Estimates for ideal, clean interfaces

* Fm-3m Al(110) on Pm-3m NdHg(110): surrogate r²SCAN+rVV10 work of separation 1.84 J/m²
* Pnma CoB(001) on a R3m NiS(10-11) substrate: surrogate r²SCAN+rVV10 work of separation 3.11 J/m²
* Fm-3m Pd(111) on a P63/mmc Zn(10-10) substrate: surrogate r²SCAN+rVV10 work of separation 3.84 J/m²
* Fd-3m Bi2Ru2O7(111) on a R-3m RbLaS2(0001) substrate: surrogate r²SCAN+rVV10 (remark: this method failed a lab check: work of separation) work of separation 0.36 J/m²